crystal; theory; result
rhombohedral BaTiO3(11-20)/BP(110); ML-r2SCAN+rVV10 with HSE06 band edges; valence band offset (BaTiO3 relative to BP) -2.96 eV
Pnma BaI2(001) on I4mm BaSrTi2O6(100) [perovskite (110)]; ML-r2SCAN+rVV10 with HSE06 band edges; valence band offset (BaI2 relative to BaSrTi2O6) 1.22 eV